Values estimated by a neural network for materials that may not exist:

Compound  Space group  System  Theory  Remark  Result
Na2AgIn2GaTe6  I-42d  -  ML-DFT (r2SCAN)  -  shear modulus 8.7 GPa
monolayer WSe2 on Re(0001)  -  -  ML-r2SCAN+rVV10 with HSE06 band edges  this method failed a lab check  n-type SBH 0.68 eV
La₃Ga₄V₂  No. 12  -  ML-DFT (r2SCAN)  -  shear modulus 39.1 GPa
La3Eu3PdPt  P21/m  -  ML-DFT (r2SCAN)  -  plasma energy 1.55 eV
amorphous 31.6In₂O₃–34.2MgO–34.2SnO₂ (mol%)  -  -  ML-DFT (r2SCAN)  a learned potential made the glass  static relative permittivity ε_r 14.6
a-Al₀.₉₂Sc₀.₀₈O₀.₉₆₅N₀.₃₅₇  -  -  ML-r2SCAN+rVV10  a learned potential made the glass  formation energy relative to the pure elements -2.71 eV atom⁻¹
PbCaO₃  No. 221  -  ML-HSE06 with spin-orbit coupling where it matters, over all directions  -  electron band mass 0.242 m_e
Sr₃AlZrTaO₉  No. 156  -  ML-hybrid DFT (HSE06)  -  ε_∞ 3.92
K₄SrU₃O₁₂  No. 229  -  ML-DFT (r2SCAN)  -  heat of formation -3.05 eV atom⁻¹
Sn₂IF₃  No. 20  -  ML-hybrid DFT (HSE06)  -  ε_∞ 4.32
TeO₂(110)/cubic LaAlO₃(110) heterojunction  -  -  ML-r2SCAN+rVV10 with HSE06 band edges  -  VBM of the film relative to the substrate 0.35 eV
Li₈N₂Se  No. 109  silicon incorporated on the nitrogen sublattice  ML-r2SCAN with HSE06 band edges  further charges may be stable  (-/0) charge transition level above the VBM 2.18 eV
Fr₂CsTa₃SBr₁₆  No. 2  -  ML-r2SCAN+rVV10  -  electron band mass 4.2 m_e
CaMoO₄ (0 0 1) surface  No. 88  from the bulk band edges  ML-DFT (r2SCAN)  -  ionisation energy 7.83 eV
Cu₃PdO₆  No. 10  -  ML-DFT (r2SCAN)  -  shear modulus 54 GPa
monolayer ZrS3 on Au(111)  -  -  ML-r2SCAN+rVV10 with HSE06 band edges  this method failed a lab check  n-type SBH 0.16 eV
AgGe₂AsS₃  No. 6  -  ML-r2SCAN+rVV10  -  predicted E_g 0.21 eV
Ba3Sb2P4  P21/c  -  ML-DFT (r2SCAN)  without LO-TO splitting  ω_max(Γ) 348 cm⁻¹
Tl5Zn6BTe8S3  Ibam  -  ML-r2SCAN+rVV10  -  shear modulus 12.3 GPa
SrVO₃(110) with a Ru(0001) overlayer  -  -  ML-r2SCAN+rVV10  this method failed a lab check  interface separation energy 1.66 J m-2
K0.5Na0.5TaO3/NaTa0.5Sb0.5O3 on NaNbO3(001)  -  -  an ML model of a dielectric-dependent hybrid+SOC  this method failed a lab check  CBM of the second layer relative to the first layer 0.98 eV
amorphous 52.5In₂O₃–16.9Nb₂O₅–30.5GeO₂ (mol%)  -  -  ML-r2SCAN with HSE06's shift  a learned potential made the glass; this method failed a lab check  predicted optical gap E_opt from Tauc extrapolation 3.36 eV
Cs₃NdCl₆  No. 57  -  ML-hybrid DFT (HSE06)  -  ε_∞ 2.60
Na₂BaZnAs₂  No. 26  -  ML-DFT (r2SCAN)  -  predicted E_g 0.57 eV
Mn₂HgO₄  No. 141  -  ML-r2SCAN+U  -  heat of formation -1.52 eV atom⁻¹
LiGa4Pd8  Pm  -  ML-DFT (r2SCAN)  -  heat of formation -0.60 eV atom⁻¹
SbO (0001) surface  No. 164  -  ML-RPBE  -  adsorption energy of atomic sulfur at the GGA-RPBE level 0.70 eV
MgPdZn (2 1 1) surface  No. 74  -  ML-DFT (r2SCAN)  -  work function Φ 4.09 eV
Bi₇VSb₂₄S₄₈  No. 8  -  ML-r2SCAN and r2SCAN+rVV10  -  ε_∞ 10.6
EuPd₄Sn₁₂ (1 1 0) surface  No. 204  -  an ML model of the study of adsorption in HSE06 (starting from r2SCAN+rVV10's structures)  -  HSE06-calculated oxygen adsorption energy ΔE_O 0.23 eV
H-terminated diamond(100) contacted by YRh  -  -  ML-r2SCAN with HSE06 band edges  this method failed a lab check  n-type SBH 3.50 eV
SrHfO₃–LaAl₀.₂₅Lu₀.₇₅O₃ heterointerface on a (001) KNb₀.₅Sb₀.₅O₃ substrate  -  -  an ML model of a dielectric-dependent hybrid+SOC  this method failed a lab check  CBM of the second layer relative to the first layer 0.97 eV